Estimated by a model fitted to DFT

We ran ML-predicted HSE06 hybrid DFT on an aluminum atom occupying a zirconium lattice site neighboring a tungsten atom occupying a hafnium lattice site (AlZr–WHf) in monoclinic HfZrO4 in Pc (modeled as an ordered alloy) (remark: shallow levels aren't counted) and found that its (2-/4-) level's depth below the conduction band minimum is 0.49 eV.
We ran ML-HSE06 hybrid DFT on a gallium atom occupying a silicon lattice site neighboring a ruthenium atom occupying a silicon lattice site (GaSi–RuSi) in 4H-SiC (remark: shallow levels aren't counted) and found that its (-/2-) level relative to the valence band maximum is 2.69 eV.